Cu4SiP8 in I41/a, point defect O_P by ML-HSE06 (remark: further charges may be stable) -> (+1/0) level relative to the valence band maximum 0.93 eV
Cu2CdGeSe2S2 in C2, point defect Mn_Cu by ML-HSE06 (remark: further charges may be stable) -> (+1/0) level relative to the valence band maximum 1.19 eV